# Surrogate-model predictions for possibly hypothetical materials (not first-principles results)

At the ML-r2SCAN level, MgAu₄Ge₆ [I4̄2m] shows a reflectivity at 550 nm of 60.9 %.
According to ML-r2SCAN+rVV10 shifted to the HSE06 gap, In₄S₃ [Pnnm] has a n at 589 nm of 3.62.
According to ML-r2SCAN, RbNaLaSmO₄ [R3̄m] (temp. 300 K) has a frequency ω at which the normalized cumulative κL reaches 50% of 61.6 cm⁻¹.
According to ML-r2SCAN+rVV10 shifted to the HSE06 gap, KNaPuBr₆ [P4₂nm] has a direct-transition absorption onset at α = 10 × 10⁴ cm⁻¹ of 2.85 eV.
According to ML-r2SCAN+rVV10, amorphous Fe66Zn34 oxide (remark: a learned potential made the glass) has a mean coordination of the cations of 4.68.
According to ML-r2SCAN+rVV10 with HSE06 band edges, an In_Sn center in CaSn₂F₆ [P1̄] (under the most favorable growth conditions for the defect) (remark: further charges may be stable) has a formation energy at the VBM for charge state -1 of 3.01 eV.
At the ML-r2SCAN+U level, MnSc₄O₈ [C2/m] shows a vibrational contribution to the free energy at 100 K of 71.7 meV atom⁻¹.
At the ML-r2SCAN level, YbCuSb [P63/mmc] shows a Ranganathan–Ostoja-Starzewski anisotropy index of 0.56.